Surrogate-model predictions

## tetragonal MnPd(110)/δ-ZnCl2(100) junction
estimated r2SCAN+rVV10 results
remark: this method failed a lab check: work of separation
work of separation: 1.02 J/m²

## hexagonal La(0001)/B2 TbMg(110) junction
estimated r2SCAN+rVV10 results
work of separation: 1.54 J/m²

## F-43m GaAs(110) on Cmc21 ZrGeTe4(010)
estimated r2SCAN+rVV10 results
work of separation: 0.34 J/m²

## Pb(001)–Re-terminated ReB2(0001) interface
estimated r2SCAN+rVV10 results
remark: this method has passed no lab check, and failed one on pairs that react
work of separation: 2.41 J/m²

## orthorhombic Hf3AlN(021)/hexagonal Co(0001) junction
estimated r2SCAN+rVV10 results
work of separation: 4.52 J/m²

## fergusonite GdNbO4(110)/cubic SnTe(100) junction
estimated r2SCAN+rVV10 results
work of separation: 0.48 J/m²

## P-3m1 HfTe2(0001) on Fm-3m NdS(100)
estimated r2SCAN+rVV10 results
work of separation: 0.71 J/m²

## orthorhombic Rh2S3(100)/tetragonal SrHBr(001) junction
estimated r2SCAN+rVV10 results
work of separation: 0.63 J/m²